Estimated by a model fitted to DFT

quartz-type GeO2, Br interstitial [+3] | ML-HSE06 | migration barrier 1.23 eV